Machine-learning estimates for real and hypothetical materials.

FeO₃₉Sc₂₅ [P1] by ML-HSE06 => estimated band gap 4.25 eV
amorphous Bi52Hf25Sr23 oxide by ML-r2SCAN with HSE06's shift (remark: a learned potential made the glass; this method failed a lab check) => estimated Tauc gap 3.36 eV
Sc2Sn2H8C12O11 [Fd-3m] by ML-r2SCAN+rVV10 => estimated band gap 3.33 eV
Si(111)/Ti₂Pd interface, with segregated P by ML-r²SCAN => interface energy -0.21 J/m²
ZnO(0001̄)/Hf₂Ni interface by ML-r2SCAN with HSE06 band edges (remark: this method failed a lab check) => electron barrier -0.17 eV
I41/amd TaBO4(110) on I4/m Nb5Te4(110), fit 2 by ML-r2SCAN+rVV10 (remark: this method failed a lab check) => work of separation 0.62 J/m²
CeF₁₂K₃NiU [C2] by ML-HSE06 => estimated band gap 2.99 eV
amorphous Ge58Si18Se24 by ML-r²SCAN (remark: a learned potential made the glass) => static dielectric constant 17.9